ML estimates for materials that may not exist (not first-principles results)

With ML-r2SCAN meta-GGA, we obtain for V₅As₃ in P6₃/mcm a Drude plasma frequency of 1.71 eV. Calculations on C₃H₈ClNO₂(001) surface in P2₁/c (from the bulk band edges) with ML-r2SCAN+rVV10 yield a VBM depth below vacuum of 6.69 eV. With ML-r2SCAN meta-GGA, we obtain for GaN(000-1) contacted by Ir₂Si an interfacial energy per unit area (γ_int) of 1.42 J m⁻². Calculations on AlB₁₂C₆N₁₀ in Amm2 with ML-r2SCAN, quasi-harmonic to first order yield a direction-averaged linear expansion coefficient α_L(300 K) computed with the r2SCAN functional of 2.8 ppm/°C.